TiPdGe on Si(111) / ML-r2SCAN with HSE06 band edges (remark: this method failed a lab check) / n-type Schottky barrier: 0.43 eV
TiNi3 in contact with InP(100) / ML-r2SCAN with HSE06 band edges (remark: this method failed a lab check) / n-type Schottky barrier: 0.37 eV
Ti2Ga in contact with O-terminated diamond(100) / ML-r2SCAN with HSE06 band edges (remark: this method failed a lab check) / n-type Schottky barrier: 2.85 eV
ZrRu in contact with ZnO(0001) / ML-r2SCAN with HSE06 band edges (remark: this method failed a lab check) / n-type Schottky barrier: -0.67 eV
HfNi2Ga on O-terminated diamond(110) / ML-r2SCAN with HSE06 band edges (remark: this method failed a lab check) / n-type Schottky barrier: 3.74 eV
ZrGa in contact with AlGaN2(10-10) / ML-r2SCAN with HSE06 band edges (remark: this method failed a lab check) / n-type Schottky barrier: 1.69 eV
ScSe in contact with AlAs(001) / ML-r2SCAN with HSE06 band edges (remark: this method failed a lab check) / n-type Schottky barrier: 0.98 eV
ScGa2 in contact with Cd2SeTe(110) / ML-r2SCAN with HSE06 band edges (remark: this method failed a lab check) / n-type Schottky barrier: -0.27 eV
ZrAl3 in contact with InP(110) / ML-r2SCAN with HSE06 band edges (remark: this method failed a lab check) / n-type Schottky barrier: 0.24 eV
TiH2 in contact with c-BN(001) / ML-r2SCAN with HSE06 band edges (remark: this method failed a lab check) / n-type Schottky barrier: 2.83 eV
MgCu2 in contact with GaAs(100) / ML-r2SCAN with HSE06 band edges (remark: this method failed a lab check) / n-type Schottky barrier: 0.48 eV
Nb2Se in contact with ZnO(0001) / ML-r2SCAN with HSE06 band edges (remark: this method failed a lab check) / n-type Schottky barrier: -0.65 eV